Estimated by a model fitted to DFT

Formula, Functional, Remark, Interfacial work of separation [J/m2]
film of orthorhombic Ru5Si3(010) on hexagonal HfB2(0001), ML-r2SCAN+rVV10, -, 5.5
Fm-3m RbF(100) on P42/ncm AuBr(001), ML-r2SCAN+rVV10, -, 0.2
film of hexagonal Pt2B(0001) on rhombohedral LiTaO3(11-20), ML-r2SCAN+rVV10, this method failed a lab check: work of separation, 1.2
Ir(001) on TiSi-ended Ti5Si3(0001) (Mn5Si3 structure), ML-r2SCAN+rVV10, "this method has passed no lab check, and failed one on pairs that react", 5.4
I41md NbP(101) on Fm-3m SrSe(100), ML-r2SCAN+rVV10, this method failed a lab check: work of separation, 0.8
Fm-3m YB12(110) on I-42d ZnGeP2(110), ML-r2SCAN+rVV10, this method failed a lab check: work of separation, 2.4
film of hexagonal Pd2Ge(11-21) on trigonal BaSb2O6(10-11), ML-r2SCAN+rVV10, this method failed a lab check: work of separation, 1.2
film of hexagonal Cd(0001) on orthorhombic PtGe(001), ML-r2SCAN+rVV10, -, 1.5
film of hexagonal Pt2Si3(0001) on rhombohedral B6P(0001), ML-r2SCAN+rVV10, this method failed a lab check: work of separation, 3.2
film of hexagonal NbN(10-10) on hexagonal YCuO2(11-22), ML-r2SCAN+rVV10, this method failed a lab check: work of separation, 1.4
film of cubic VN(100) on orthorhombic ThSe2(100), ML-r2SCAN+rVV10, this method failed a lab check: work of separation, 0.7
Cmcm SrSn(010) on P6/mmm NbAu2(11-20), ML-r2SCAN+rVV10, -, 1.8
film of orthorhombic SrCO3(101) on cubic KCl(100), ML-r2SCAN+rVV10, -, 0.3
film of tetragonal NbRu(101) on orthorhombic Hf3AlN(010), ML-r2SCAN+rVV10, -, 4.5
film of FeSi-type PdGa(100) on monoclinic TiS3(10-1), ML-r2SCAN+rVV10, this method failed a lab check: work of separation, 0.9
film of orthorhombic Cu3AsS4(010) on t-HfO2(101), ML-r2SCAN+rVV10, -, 0.8
film of orthorhombic PtSi(101) on tetragonal Mo2B(101), ML-r2SCAN+rVV10, -, 3.7
Ni(001)/Nb2O5(111) interface, ML-r2SCAN+rVV10, this method failed a lab check: a work of adhesion's change between two substrates, 1.7
Ba(110)/VB(101) interface, ML-r2SCAN+rVV10, "this method has passed no lab check, and failed one on pairs that react", 2.1
film of hexagonal Cd(0001) on rhombohedral Ni3S2(10-11), ML-r2SCAN+rVV10, -, 1
film of cubic Nb3Ge(100) on monoclinic Y2Si2O7(110), ML-r2SCAN+rVV10, this method failed a lab check: work of separation, 1.3
film of cubic YbHg(100) on hexagonal Nb3Se4(11-20), ML-r2SCAN+rVV10, -, 1.8
film of hexagonal Pm(0001) on face-centered cubic Rh(111), ML-r2SCAN+rVV10, -, 4.4
film of orthorhombic Ca2Si(100) on cubic CdTe(100), ML-r2SCAN+rVV10, -, 1.1